{"compound": "RbCu2VO5", "space_group": "P4mm", "method": "ML-r2SCAN+U+rVV10", "shear modulus [GPa]": 26.7}
{"compound": "PbBi2Po2Se2", "space_group": "R-3m", "method": "ML-r2SCAN+rVV10", "shear modulus [GPa]": 21.5}